Surrogate-model predictions

Compound; Functional; Remark; Result
ErAs(100)/BaSnO3(110); ML-r2SCAN+rVV10; this method failed a lab check: work of separation; work per unit area to separate the interface into two free surfaces 1.4 J/m2
ZrC(100)/Hf2Te(001); ML-r2SCAN+rVV10; -; work per unit area to separate the interface into two free surfaces 1.3 J/m2
HoN(100)/MgIn2S4(100); ML-r2SCAN+rVV10; -; work per unit area to separate the interface into two free surfaces 0.7 J/m2
P63/mcm Sc5Ge3(10-10) on P63/m Si3N4(10-10); ML-r2SCAN+rVV10; this method failed a lab check: work of separation; work per unit area to separate the interface into two free surfaces 3.8 J/m2
GaSb(100)/LaSF(001); ML-r2SCAN+rVV10; -; work per unit area to separate the interface into two free surfaces 0.4 J/m2
MoGe2(001)/KAuO2(011); ML-r2SCAN+rVV10; this method failed a lab check: work of separation; work per unit area to separate the interface into two free surfaces 1.8 J/m2
P63/mmc MnSb(10-10) on Fm-3m ThSe(100); ML-r2SCAN+rVV10; -; work per unit area to separate the interface into two free surfaces 1.4 J/m2
Pbca ZnSb(001) on Pnma CaH2(011); ML-r2SCAN+rVV10; -; work per unit area to separate the interface into two free surfaces 1.1 J/m2
MgPd(110)/Ti5Se4(110); ML-r2SCAN+rVV10; -; work per unit area to separate the interface into two free surfaces 1.2 J/m2
Ru(0001)/B6O(0001); ML-r2SCAN+rVV10; this method failed a lab check: work of separation; work per unit area to separate the interface into two free surfaces 4.7 J/m2
Fm-3m HgF2(111) on I41/amd LuPO4(100); ML-r2SCAN+rVV10; -; work per unit area to separate the interface into two free surfaces 1.3 J/m2
GdNbO4(010)/RbErO2(10-14); ML-r2SCAN+rVV10; -; work per unit area to separate the interface into two free surfaces 0.9 J/m2
Pm-3n V3Sb(111) on P63/mmc NbSe2(0001); ML-r2SCAN+rVV10; -; work per unit area to separate the interface into two free surfaces 2.3 J/m2
Fm-3m HoTe(100) on P63/mmc Re(10-11); ML-r2SCAN+rVV10; -; work per unit area to separate the interface into two free surfaces 2.5 J/m2
interface between Re(0001) and TiAl-terminated Ti3AlC(111) (antiperovskite type); ML-r2SCAN+rVV10; this method has passed no lab check, and failed one on pairs that react; reversible work per unit area to separate the interface into two free surfaces 5.2 J/m2
interface between TiAl(101) and O-terminated PdCoO2(0001) (delafossite type); ML-r2SCAN+rVV10; this method has passed no lab check, and failed one on pairs that react; reversible work per unit area to separate the interface into two free surfaces 5 J/m2
ThS2(001)/SnSe(100) (Pnma); ML-r2SCAN+rVV10; -; work per unit area to separate the interface into two free surfaces 0.5 J/m2
CoSn2(101)/CuAlSe2(101); ML-r2SCAN+rVV10; this method failed a lab check: work of separation; work per unit area to separate the interface into two free surfaces 0.7 J/m2
Y5Ge3(10-10)/ZnSb(010); ML-r2SCAN+rVV10; this method failed a lab check: work of separation; work per unit area to separate the interface into two free surfaces 2.2 J/m2
Fm-3m Co(110) on Cmcm ZrSi2(010); ML-r2SCAN+rVV10; -; work per unit area to separate the interface into two free surfaces 4.9 J/m2
P21/m HfS3(001) on Pm-3m BaSnO3(110); ML-r2SCAN+rVV10; -; work per unit area to separate the interface into two free surfaces 0.3 J/m2
I4/mmm Pt2Si(100) on R-3m CuAlO2(01-12); ML-r2SCAN+rVV10; this method failed a lab check: work of separation; work per unit area to separate the interface into two free surfaces 1.1 J/m2
MoB(001)/TlBiS2(10-11); ML-r2SCAN+rVV10; this method failed a lab check: work of separation; work per unit area to separate the interface into two free surfaces 1.1 J/m2
BiFeO3(11-20)/LuNiSb(110); ML-r2SCAN+rVV10; -; work per unit area to separate the interface into two free surfaces 2.3 J/m2